Neural-network predictions for materials that may not exist (not simulated directly)

At the ML-r²SCAN with HSE06's shift level, amorphous hafnium-silicon-sulfur (8 at.% Hf, 7 at.% Si and 85 at.% S) (remark: a learned potential made the glass; this method failed a lab check) shows a predicted optical band gap E_g from the Tauc plot of 2.3 eV. According to an ML model of a learned potential, amorphous Sb82Al18 oxide has a mass density ρ_m of 4.2 g/cm3. According to ML-r²SCAN, Er4Pd24Pt9 (space group P-1, no. 2) (remark: 4f levels left out) has a predicted band gap E_g of 0.0 eV. At the ML-r²SCAN level, AuPdV (space group Imma, no. 74) shows a bulk elastic modulus of 154 GPa.